Q: What does ML-DFT (r2SCAN) give for Fe<sub>2</sub>SrN<sub>2</sub> [P4/nmm]?
A: The compression modulus is 114 GPa.

Q: What does ML-DFT (r2SCAN) give for Pd<sub>2</sub>RhCoLa<sub>8</sub> [P2/m]?
A: The plasma frequency is 2.34 eV.

Q: What does ML-DFT (r2SCAN) give for Al<sub>3</sub>YGeO<sub>8</sub> [I4<sub>1</sub>32]?
A: The formation energy from the elements is -3.07 eV per atom.

Task: estimate the ML-DFT (r2SCAN) result for Ge<sub>2</sub>O<sub>9</sub>As<sub>2</sub> [Cmce].
Answer: high-frequency dielectric constant ε<sub>∞</sub> (r2SCAN) 3.19

Task: estimate the ML-r2SCAN+rVV10 with HSE06 band edges result for a film of TaN(10-10) [P-6m2] on BeO(10-10) [P6<sub>3</sub>mc] (remark: this method failed a lab check).
Answer: Schottky barrier height for electrons 5.58 eV

Q: What does ML-r2SCAN+rVV10 give for a (102) slab of Pt<sub>9</sub>Mn<sub>2</sub>Ta [P4/mmm]?
A: The surface energy is 2.49 J m⁻².

Q: What does ML-r2SCAN and r2SCAN+rVV10 give for TiGeC2Se6S2 [Amm2]?
A: The static dielectric constant ε<sub>0</sub> is 7.9.

Q: What does ML-DFT (r2SCAN) give for amorphous Y<sub>0.67</sub>Te<sub>0.17</sub>Al<sub>0.16</sub>O<sub>1.585</sub> (remark: a learned potential made the glass)?
A: The static relative permittivity ε<sub>r</sub> is 16.9.

Task: estimate the ML-hybrid DFT (HSE06) result for Zn2Si5O12 [C2] (remark: without LO-TO splitting).
Answer: ω<sub>max</sub>(Γ) 1189 cm^-1

Task: estimate the ML-r2SCAN+D4 result for a (001) slab of tellurium(IV) oxide [P2<sub>1</sub>2<sub>1</sub>2<sub>1</sub>].
Answer: ionization potential 6.44 eV

Q: What does ML-r2SCAN+U give for Fr3PbNi2Br9 [P-3m1]?
A: The m<sub>h</sub> is 1.10 m_e.

Task: estimate the ML model of a dielectric-dependent hybrid with spin–orbit coupling result for the KTaO<sub>3</sub>/SrSnO<sub>3</sub> heterojunction, pseudomorphic on LSAT(001) (remark: this method failed a lab check).
Answer: E<sub>c</sub>(SrSnO<sub>3</sub>) - E<sub>c</sub>(KTaO<sub>3</sub>) 0.58 eV

Task: estimate the ML-DFT (r2SCAN) result for Mo<sub>2</sub>O [Pnnm] (remark: without LO-TO splitting).
Answer: ω<sub>max</sub>(Γ) 510 cm^-1

Task: estimate the ML-r2SCAN+rVV10 result for the (111) surface of Lu3Ag5 [Cmcm].
Answer: vacuum work function 3.64 eV

Q: What does ML-r2SCAN+rVV10 give for ordered Cs<sub>0.5</sub>K<sub>0.5</sub>MgAs [P4mm]?
A: The electron effective mass m* is 0.215 m_e.

Task: estimate the ML-DFT (r2SCAN) result for a (131) slab of Ir<sub>2</sub>V [Cmcm].
Answer: vacuum work function 5.03 eV

Q: What does ML-DFT (r2SCAN) give for a dilute Pd impurity in copper [Fm-3m]?
A: The solution energy referenced to the solute's elemental chemical potential is -0.33 eV.

Task: estimate the ML-DFT (r2SCAN) result for Cd<sub>12</sub>KGe<sub>2</sub>SbO<sub>19</sub> [Fddd].
Answer: high-frequency dielectric constant ε<sub>∞</sub> (r2SCAN) 4.47

Task: estimate the ML-DFT (r2SCAN) result for Ga<sub>4</sub>TaHf<sub>4</sub> [R3m].
Answer: compression modulus 136 GPa

Task: estimate the ML-r2SCAN with hybrid band edges result for AlS<sub>1.29</sub>N<sub>0.14</sub> on Si (remark: a learned potential made the glass; this method failed a lab check).
Answer: E<sub>c</sub>(Al<sub>1</sub>S<sub>1.29</sub>N<sub>0.14</sub>) - E<sub>c</sub>(Si) 1.39 eV

Task: estimate the ML model of a dielectric-dependent hybrid with spin–orbit coupling result for the LaGa<sub>0.75</sub>In<sub>0.25</sub>O<sub>3</sub>/KTa<sub>0.75</sub>Nb<sub>0.25</sub>O<sub>3</sub> heterojunction, pseudomorphic on NdScO<sub>3</sub>(001) (remark: this method failed a lab check).
Answer: E<sub>v</sub>(LaGa<sub>0.75</sub>In<sub>0.25</sub>O<sub>3</sub>) - E<sub>v</sub>(KTa<sub>0.75</sub>Nb<sub>0.25</sub>O<sub>3</sub>) -0.03 eV

Task: estimate the ML-DFT (r2SCAN) result for Pu<sub>2</sub>PdBaS<sub>4</sub> [Cmcm].
Answer: resistivity ρ at 300 K 120 μΩ·cm

Q: What does ML-r2SCAN+rVV10 with HSE06 band edges give for a film of Mg(0001) [P6<sub>3</sub>/mmc] on LaP(100) [Fm-3m] (remark: this method failed a lab check)?
A: The Schottky barrier height for electrons is -0.47 eV.

Task: estimate the ML-DFT (r2SCAN) result for amorphous Hf75Zn16P9 oxide (remark: a learned potential made the glass).
Answer: static relative permittivity ε<sub>r</sub> 16.6

Task: estimate the ML-r2SCAN+rVV10 result for amorphous Si<sub>0.11</sub>P<sub>0.24</sub>C<sub>0.34</sub>N<sub>0.31</sub> (2.586 g/cm3) (remark: a learned potential made the glass).
Answer: modulus of elasticity in tension 205 GPa

Task: estimate the ML-DFT (r2SCAN) result for ordered Hf<sub>0.75</sub>Ti<sub>0.25</sub>O<sub>2</sub> [P1].
Answer: static dielectric constant ε<sub>0</sub> 25.3

Q: What does ML-r2SCAN+D4 give for a (112) slab of beryllium silicon nitride [P-4m2]?
A: The surface energy is 3.00 J m⁻².

Task: estimate the ML-DFT (r2SCAN) result for a (20-1) slab of Sc<sub>4</sub>ZnSe<sub>2</sub>S [P2/m].
Answer: surface energy 0.80 J m⁻²

Task: estimate the ML-DFT (r2SCAN) result for a (110) slab of Pt<sub>3</sub>PdV<sub>2</sub> [C2/m].
Answer: surface energy 2.15 J m⁻²

Q: What does ML-DFT (r2SCAN) give for ordered Ba<sub>0.5</sub>Ca<sub>2.5</sub>UBeO<sub>7</sub> [Pm]?
A: The shear modulus is 54 GPa.

Task: estimate the ML-r2SCAN+rVV10 result for bilayer BaPSe3 (remark: this method failed a lab check).
Answer: work of separation W<sub>sep</sub> 0.252 J m⁻²

Q: What does ML-DFT (r2SCAN) give for MgTeGa [P6<sub>3</sub>/mmc]?
A: The estimated band-gap energy is 0.00 eV.